Machine-learning estimates, not calculations

## zinc selenide, Mn–Mg defect pair (Mn_i–Mg_Zn)
ML-HSE results
remark: shallow levels aren't counted
(+3/+2) thermodynamic transition level below the conduction band edge: 2.41 eV